Approximate values from a learned model for known or invented materials

Ni₄₇Ge₁₆As (I4/mmm, tetragonal), (110) surface plane
functional: ML-r²SCAN
work function: 4.6 eV

Mg₂Sc₃Si₁₂Sn₉Pd₁₅ (P3̄, trigonal), (011̄2) surface plane
functional: ML-r²SCAN
work function: 4.4 eV

V₆Ga₃Ge₅Ca₂Te₂ (I4̄m2, tetragonal), (100) surface plane
functional: ML-r2SCAN+rVV10
work function: 4.1 eV

Mo₂V₃Si₆ (Cmmm, orthorhombic), (101) surface plane
functional: ML-r²SCAN
work function: 4.6 eV

SnSc₂N (Pbca, orthorhombic), (001) surface plane
functional: ML-r²SCAN
work function: 3.5 eV

Ti₃HfN (Pm, monoclinic), (121̄) surface plane
functional: ML-r²SCAN
work function: 3.9 eV

RhTa₆Te (Cmcm, orthorhombic), (010) surface plane
functional: ML-r²SCAN
work function: 3.9 eV

Co₂TaSi (P2₁/c, monoclinic), (001) surface plane
functional: ML-r²SCAN
work function: 4.5 eV

Fe₂Al₂PPt₆ (Cmmm, orthorhombic), (111) surface plane
functional: ML-GGA-PBEsol
work function: 4.9 eV

BaAg3Ga5 (Cmcm), (010) surface
functional: ML-GGA-PBEsol
work function: 3.8 eV

Ta₂Hf₃Ge₂B₅ (P3̄m1, trigonal), (011̄2) surface plane
functional: ML-r²SCAN
work function: 4.1 eV

Fe₁₇Zr₂ (P6₃/mmc, hexagonal), (101̄0) surface plane
functional: ML-r²SCAN
work function: 4.1 eV

Ir₂GaO₆ (P4̄2₁m, tetragonal), (111) surface plane
functional: ML-r2SCAN+rVV10
work function: 6.0 eV

Sc6In2Se (Fm-3m), (110) surface
functional: ML-r²SCAN
work function: 3.4 eV

TlBaO3 (Imma), (101) surface
functional: ML-r²SCAN
work function: 4.7 eV

AgRhMn₂ (I4̄m2, tetragonal), (001) surface plane
functional: ML-r²SCAN
work function: 4.1 eV

MnCo2Ga4 (R-3m), (01-18) surface
functional: ML-r²SCAN
work function: 4.6 eV

Ni₃V₅Te₁₀H₂ (P3̄m1, trigonal), (101̄1) surface plane
functional: ML-r²SCAN
work function: 4.9 eV

Ni₂CaH₂ (I4/mmm, tetragonal), (213) surface plane
functional: ML-r²SCAN
work function: 3.5 eV

InHfPd₂ (P6₃/mmc, hexagonal), (112̄1) surface plane
functional: ML-r²SCAN
work function: 4.2 eV

ZrNiRu2 (P4/mmm), (112) surface
functional: ML-r²SCAN
work function: 4.2 eV

Ta₅Si₄ (P4₁2₁2, tetragonal), (101) surface plane
functional: ML-r²SCAN
work function: 4.6 eV

SnCo₂As (P2₁/c, monoclinic), (101̄) surface plane
functional: ML-r2SCAN+rVV10
work function: 4.7 eV

Rh3Be2As (P-3m1), (11-20) surface
functional: ML-LDA
work function: 5.2 eV

Pt₄Fe₅ (I4/mmm, tetragonal), (100) surface plane
functional: ML-r²SCAN
work function: 4.5 eV

Ta₃Te (P4/nmm, tetragonal), (101) surface plane
functional: ML-r²SCAN
work function: 4.0 eV

Mo₄Ta₃ (Cm, monoclinic), (203̄) surface plane
functional: ML-r²SCAN
work function: 4.4 eV

AlNi₆As (P4/mmm, tetragonal), (101) surface plane
functional: ML-r²SCAN
work function: 4.5 eV

V₂LiN₃ (P6₃/mcm, hexagonal), (112̄0) surface plane
functional: ML-r²SCAN
work function: 4.1 eV

SbIr2O6 (P-31m), (10-11) surface
functional: ML-r2SCAN+rVV10
work function: 5.6 eV

Th₂AsS (Pmmn, orthorhombic), (011) surface plane
functional: ML-r2SCAN+rVV10
work function: 3.2 eV

Fe6NiRh5 (Immm), (013) surface
functional: ML-r²SCAN
work function: 4.5 eV